# A fitted model's guesses for possibly hypothetical materials (not first-principles results)

ML-r²SCAN with HSE06 band edges run on tetragonal CsAl₂S₃F (P4/nmm, No. 129), S on the F site (remark: further charges may be stable) finished: transition level ε(0/-1) measured from the VBM = 1.59 eV
ML-r²SCAN+rVV10 run on hexagonal Ti₂AlC (0001) on cubic potassium hexachlorostannate (110) (remark: this method failed a lab check) finished: ideal work of separation = 2.86 J/m2
ML-r²SCAN+U run on orthorhombic Ni₃ZnS₄ (Cmmm, No. 65) (remark: without LO-TO splitting) finished: highest optical phonon frequency at Γ = 354 cm-1
ML-HSE06 run on Ge5C2N4 (Cm) finished: estimated electronic band gap = 2.98 eV
ML-r²SCAN, quasi-harmonic to first order run on NbInPRh3 (R-3) finished: r2SCAN-calculated average linear thermal expansivity at T = 300 K = 8.9 ppm/°C
ML-r²SCAN+rVV10 with HSE06 band edges run on zirconium (0001) coating on strontium oxide (001) finished: φBn = 0.69 eV
ML-r2SCAN run on rhombohedral AuAgZn₃₄Zr₂ (R3m, No. 160) finished: Drude plasma frequency = 3.82 eV
ML-r²SCAN+rVV10 with HSE06 band edges run on orthorhombic chrome carbide (001)/cubic calcium oxide (100), coincidence cell 2 (remark: this method failed a lab check) finished: φBn = 1.70 eV